Estimated by a model fitted to DFT

Compound; Space group; Case; Theory; Result
HfO2; P21/c; N_O with a neighbouring V_O with charge +1, monoclinic; ML-predicted r2SCAN; migration barrier 2.26 eV
zinc-blende GaAs; -; substitutional boron on the gallium sublattice paired with substitutional tantalum on the gallium sublattice; estimated HSE06; binding energy (attraction positive) for B_Ga(0) + Ta_Ga(0) → B_Ga–Ta_Ga(0) 0.09 eV